Surrogate-model predictions for known or invented materials (not simulated directly).

formula & symmetry & method & remark & result \\
\hline
D019 Al$_3$Ti & - & ML-PBEsol + spin-orbit coupling & - & resistivity at 300 K 15.8 μΩ cm \\
Nd2ScTlO6 & P-31c & ML-r2SCAN+rVV10 & - & bulk modulus 148 GPa \\
cubic NiSrGe & No. 198 & ML-DFT (r2SCAN) & - & plasma frequency 2.40 eV \\
CdTe/HgZnTe (Hg content 6.25%) interface on MgSe$_{0.6875}$Te$_{0.3125}$(001) & - & ML-HSE06 + spin-orbit coupling & this method failed a lab check & electron barrier from the first layer into the second 0.48 eV \\
Sr6V6CuO22 & P-1 & ML-DFT (r2SCAN) & - & hole mass 24.9 m_e \\
monoclinic Be$_2$BO$_4$H & No. 5 & ML-r2SCAN+rVV10 & - & energy of formation -2.54 eV per atom \\
Al$_2$O$_3$ covered by crystalline Sr$_3$Ag & - & ML-DFT (r2SCAN) & a learned potential made the glass & unrelaxed work of separation 2.58 J/m² \\
1L PbI$_2$ supported on Sb(0001) & - & ML-r2SCAN+rVV10 with HSE06 band edges & this method failed a lab check & electron barrier 0.06 eV \\
monoclinic Fe$_8$Nb$_4$Ca$_3$ (001) surface & No. 12 & ML-DFT (r2SCAN) & - & work function 2.75 eV \\
amorphous Zr95Mo5 oxide & - & ML-r2SCAN+rVV10 & a learned potential made the glass & density 5.53 g/cm³ \\
tetragonal NbFeMg$_{30}$O$_{32}$ & No. 123 & ML-r2SCAN+U+rVV10 and HSE06 & - & electronic permittivity 3.14 \\
melt-quenched amorphous Al$_{21.2}$Hf$_{20.4}$O$_{29.8}$N$_{28.6}$ & - & ML-DFT (r2SCAN) & a learned potential made the glass & static dielectric constant 16.7 \\
triclinic Cr$_3$GaS$_5$ & No. 1 & ML-DFT (r2SCAN) & - & static permittivity 19.7 \\
orthorhombic AlIn (102) surface & No. 62 & ML-DFT (r2SCAN) & - & surface energy 0.55 J/m² \\
orthorhombic Y$_2$ZnPtAg$_2$ & No. 26 & ML-DFT (r2SCAN) & - & shear modulus 24.1 GPa \\
KNbO$_3$/LaLu$_{0.75}$Y$_{0.25}$O$_3$ interface on Ba$_{0.5}$Pb$_{0.5}$Hf$_{0.25}$Sn$_{0.75}$O$_3$(001) & - & an ML model of a dielectric-dependent hybrid + spin-orbit coupling & this method failed a lab check & electron barrier from the first layer into the second 3.84 eV \\